{"formula": "tetragonal YV3S6 (yttrium vanadium sulfide)", "sg": "I41/acd", "xc": "ML-r²SCAN+U", "estimated band gap [eV]": 0.5}
{"formula": "hexagonal YCo3Ni2 intermetallic", "sg": "P6/mmm", "case": "(21-31) surface", "xc": "ML-r2SCAN", "surface energy [J/m2]": 2.1}
{"formula": "orthorhombic YScO3 (yttrium scandium oxide)", "sg": "Ibca", "case": "Be_i", "xc": "an ML model of the study of a defect (r²SCAN, against HSE06's band edges)", "remark": "further charges may be stable", "defect's formation energy in mid-gap, under the growth that favours it [eV]": -1.1}
{"formula": "cubic Ca3TcIr2 intermetallic", "sg": "Pm-3m", "case": "(221) surface", "xc": "ML-r2SCAN", "surface energy [J/m2]": 0.8}
{"formula": "CaMnTeO6", "sg": "P-31c", "case": "at 300 K", "xc": "ML-r2SCAN", "isotopically pure lattice thermal conductivity [W/(m K)]": 13}
{"formula": "non-crystalline SiBTiSrOx (Si:B:Ti:Sr = 36:33:18:13)", "xc": "ML-r²SCAN+rVV10", "remark": "a learned potential made the glass", "formation energy [eV/atom]": -3.0}
{"formula": "tetragonal BaPt2GaSn intermetallic", "sg": "P4/nmm", "xc": "ML-r2SCAN", "plasma frequency [eV]": 4.3}
{"formula": "amorphous Ta61Mo39 oxide", "xc": "ML-r²SCAN with HSE06's shift", "remark": "a learned potential made the glass; this method failed a lab check", "estimated Tauc gap [eV]": 4.1}
{"formula": "monoclinic V4CSe5", "sg": "C2/m", "case": "Se diffusion via vacancies, path: the easiest", "xc": "ML-r²SCAN on a learned potential's paths", "migration barrier [eV]": 1.4}
{"formula": "Fe2CuGe2 on O-terminated diamond(001)", "xc": "ML-r²SCAN with HSE06 band edges", "remark": "this method failed a lab check", "electron barrier [eV]": 3.2}
{"formula": "tetragonal La8ZrNbCu5N5", "sg": "P4/nmm", "xc": "ML-r²SCAN+rVV10", "plasma frequency [eV]": 3.1}
{"formula": "BaCoPaO5", "sg": "P1", "case": "(010) surface", "xc": "ML-r²SCAN+U", "ionization energy [eV]": 5.2}
{"formula": "Al3Sc(111) coating on HfSiO4(100)", "xc": "ML-r²SCAN+rVV10 with HSE06 band edges", "electron barrier [eV]": 2.2}
{"formula": "tetragonal Sn4As2Se", "sg": "P4/nmm", "case": "(001) surface", "xc": "ML-r²SCAN+rVV10", "surface energy [J/m2]": 0.4}
{"formula": "amorphous Al61Sb26Zr7Cu6 oxide", "xc": "ML-r²SCAN+rVV10", "remark": "a learned potential made the glass", "density [g/cm³]": 4.5}
{"formula": "Im-3m Mo(110) on P4/nmm ThOSe(001), fit 2", "xc": "ML-r²SCAN+rVV10", "remark": "this method failed a lab check", "work of separation [J/m²]": 1.8}
{"formula": "orthorhombic Sr3Mn3CuNi2Ge6", "sg": "Imm2", "xc": "ML-HSE06", "estimated band gap [eV]": 0.0}
{"formula": "MgGaAlSiAs4", "sg": "I-4", "xc": "ML-r²SCANh", "remark": "without LO-TO splitting", "top optical phonon [cm-1]": 399}
{"formula": "tetragonal Ag2AlBS4", "sg": "I-4", "xc": "ML-TASK", "estimated band gap [eV]": 3.5}
{"formula": "β-Al1.5In0.5O3/β-Al0.25In0.25Ga1.5O3 heterojunction on a (001) β-Al1.25In0.25Ga0.5O3 substrate", "xc": "an ML model of a dielectric-dependent hybrid + spin-orbit coupling", "remark": "this method failed a lab check", "hole barrier from the first layer into the second [eV]": -0.3}
{"formula": "orthorhombic Ba3AlO4I", "sg": "Pnma", "xc": "ML-r2SCAN", "hole mass [m_e]": 3.0}
{"formula": "non-crystalline Al–Ge–S (16 at.% Al, 69 at.% Ge and 15 at.% S)", "xc": "ML-r²SCAN+rVV10", "remark": "a learned potential made the glass", "formation energy [eV/atom]": -0.2}
{"formula": "crystalline NbN gate on amorphous HfSiO4", "xc": "ML-r2SCAN", "remark": "a learned potential made the glass", "unrelaxed work of separation [J/m²]": 1.3}
{"formula": "orthorhombic ordered Hg0.25Cd0.75Te", "sg": "Amm2", "xc": "ML-r2SCAN", "electronic permittivity by r2SCAN": 9}
{"formula": "SrCa2Cd2S5", "sg": "R3m", "case": "at 300 K", "xc": "ML-r²SCAN+rVV10", "isotopically pure lattice thermal conductivity [W/(m K)]": 4}
{"formula": "Im-3m W(100) on R-3m CuInO2(01-12)", "xc": "ML-r²SCAN+rVV10 with HSE06 band edges", "remark": "this method failed a lab check", "electron barrier [eV]": 0.3}
{"formula": "monoclinic UIn16SiAg2Au", "sg": "Pm", "xc": "ML-r2SCAN", "bulk modulus [GPa]": 54}
{"formula": "trigonal Tm3P2 (thulium phosphide)", "sg": "P-3m1", "case": "(10-12) surface", "xc": "ML-r²SCAN+rVV10", "surface energy [J/m2]": 1.2}
{"formula": "ZnSe0.0625Te0.9375/Zn0.75Mg0.25S0.125Te0.875 on GaSb(110)", "xc": "ML-HSE06 + spin-orbit coupling", "remark": "this method failed a lab check", "electron barrier from the first layer into the second [eV]": -0.1}
{"formula": "orthorhombic Sc16Ti12Ir3Au intermetallic", "sg": "I222", "xc": "ML-r2SCAN", "plasma frequency [eV]": 1.3}
{"formula": "Mg2Y on O-terminated diamond(001)", "xc": "ML-r2SCAN", "interface energy [J/m²]": -6.1}
{"formula": "non-crystalline MgHfTiTaOx (Mg:Hf:Ti:Ta = 46:29:20:5)", "xc": "ML-r²SCAN+rVV10", "remark": "a learned potential made the glass", "Young's modulus [GPa]": 132}